Estimated by a model fitted to DFT

When Fm-3m Al(100) on Pnma SrY2O4(001) is calculated with ML-estimated r²SCAN+rVV10 (remark: this method failed a lab check: work of separation), the work of separation is 1.3 J/m².
When RbErO2 (0001) covered by TaP (101) is calculated with ML-estimated r²SCAN+rVV10 (remark: this method failed a lab check: work of separation), the work of separation is 0.61 J/m².
We ran ML-estimated r²SCAN+rVV10 on Sr2ZnN2 (001) covered by Li2Te (111) and found that its work of separation is 0.88 J/m².
We ran ML-estimated r²SCAN+rVV10 on P4/mbm Mo3B2(201) on F-43m CdS(110) (remark: this method failed a lab check: work of separation) and found that its work of separation is 1.75 J/m².
When the Fe2P-structured Pd2Si (10−11)–Pt (111) interface is calculated with ML-estimated r²SCAN+rVV10 (remark: this method has passed no lab check, and failed one on pairs that react), the work of separation is 3.36 J/m².
We ran ML-estimated r²SCAN+rVV10 on P63/mmc Be(0001) on Fm-3m BaS(100) (remark: this method failed a lab check: work of separation) and found that its work of separation is 0.77 J/m².
We ran ML-estimated r²SCAN+rVV10 on Sc5Si3 (10-10) covered by YGa2 (10-11) and found that its work of separation is 2.36 J/m².
We ran ML-estimated r²SCAN+rVV10 on NaTmS2 (10-14) covered by Ga2Se3 (010) and found that its work of separation is 0.62 J/m².